ZrAgKSeTe$_2$ (space group P2$_1$/m) by ML-r²SCAN -> predicted E$_{gap}$ 0.20 eV
Fm-3m Pt(100) on Pnma Ca2SiO4(100) by ML-r2SCAN+rVV10 with HSE06 band edges (remark: this method failed a lab check) -> E$_c$ − E$_F$ at the interface 3.18 eV
Ba5FeSb3 (space group Amm2), (013) surface, from the bulk band edges by ML-HSE -> VBM depth below vacuum 2.80 eV
Sn$_{19}$As$_4$ (space group P3m1) by ML-r2SCANh -> formation energy per atom -0.01 eV atom⁻¹
Al$_6$Ge$_5$ (space group R$\bar{3}$c), substitutional vanadium impurity at the germanium site by ML-DD-RSH-CAM (remark: further charges may be stable) -> trap level E$_t$ − E$_v$ (0/-1) 0.35 eV
PtMo$_3$ (space group Pm$\bar{3}$n), (211) surface plane by ML-r²SCAN -> WF 4.41 eV
Pnma Ni$_2$Ge(100) covered by P6/mmm YB$_2$(10$\bar{1}$1) by ML-r2SCAN+rVV10 (remark: this method failed a lab check) -> work of interfacial separation 3.32 J m⁻²
Zn$_2$Mg$_2$As$_2$O (space group C2/c) by ML-HSE -> predicted E$_{gap}$ 1.19 eV
interface of ZnCdSe (Zn content 37.5%) with AlGaAs (Al content 50%) on GaSb(001) by ML-HSE06 with spin–orbit coupling (remark: this method failed a lab check) -> valence-band offset (first layer minus the second layer) -0.79 eV
Al$_4$Cu$_3$LiTe$_8$ (space group P$\bar{4}$) by ML-evGW0 -> predicted E$_{gap}$ 2.46 eV
La$_5$Ca (space group P$\bar{3}$m1), (01$\bar{1}$2) surface plane by ML-BEEF-vdW, on RPBE's structures -> energy of adsorption E$_{ad}$ of hydrogen at the BEEF-vdW level -0.77 eV
C$_{14}$H$_{12}$N$_6$S$_2$ (space group P1) by ML-r2SCAN+rVV10 -> hole effective mass 6.5 m0
interface of In$_{0.3125}$Ga$_{0.6875}$As$_{0.5625}$Sb$_{0.4375}$ with GaAsSb (Sb content 37.5%) on In$_{0.75}$Al$_{0.25}$As(001) by ML-HSE06 with spin–orbit coupling (remark: this method failed a lab check) -> valence-band offset (first layer minus the second layer) -0.04 eV
GaMgCa$_2$C (space group P4/mmm) by ML-r²SCAN -> predicted E$_{gap}$ 0.00 eV
amorphous SiO2/HfO2 with an oxide layer of 75% Sr and 25% Ti by ML-r²SCAN (remark: a learned potential made the glass; this method failed a lab check; the HfO2 is largely crystalline) -> V$_{th}$ shift -0.921 V
amorphous Ag23Sn6Se71 by ML-r2SCAN+rVV10 (remark: a learned potential made the glass) -> density ρ 5.74 g cm⁻³